Machine-learning estimates, not calculations

Ag3AsS4 (110) (Pmn21)/Ba3P14 (010) (P21/c)
functional: ML-predicted r2SCAN+rVV10
separation work: 0.67 J/m^2